# Neural-network predictions for possibly hypothetical materials

Calculations on cubic Ti4Sb3 (space group I-43d) with ML-r²SCAN+rVV10 yield an interband contribution to ε2 at 0.75 eV of 44. With ML-r2SCAN, we obtain for monoclinic Ta2Ga3B2Pt (space group C2/m) an interband contribution to ε2 at 0.75 eV of 35. Calculations on hexagonal SrV6Sn6 (space group P6/mmm) with ML-r2SCAN yield an interband contribution to ε2 at 0.75 eV of 44. With ML-r2SCAN, we obtain for monoclinic Al4Cu3Pd2 (space group C2/m) an interband contribution to ε2 at 0.75 eV of 29. With ML-r2SCAN, we obtain for La15HfMn4Al4Zn6 (space group P1) an interband contribution to ε2 at 0.75 eV of 56. With ML-r2SCAN, we obtain for tetragonal ZrMnNi6 (space group P4/mmm) an interband contribution to ε2 at 0.75 eV of 38. With ML-r²SCAN+rVV10, we obtain for rhombohedral Y8SnTe4S3 (space group R-3m) an interband contribution to ε2 at 0.75 eV of 19. With ML-r2SCAN, we obtain for tetragonal TaZn4GaCu6Pd (space group I-4m2) an interband contribution to ε2 at 0.75 eV of 57.